Output of a DFT surrogate for materials that may not exist

When Sc2CuBiMoPd6 [No. 74] is calculated with ML-r2SCAN, the vt is 2.2 km/s.